Machine-learning estimates, not calculations

In substituting C and migrating via a C vacancy carrying total charge +3 in 3C-SiC was studied in estimated r2SCAN, where its rate-limiting migration barrier equals 6.46 eV.

Mobile interstitial Mn with charge +2 in LiTaO3 (rhombohedral) was studied in estimated r2SCAN, where its migration enthalpy equals 1.52 eV.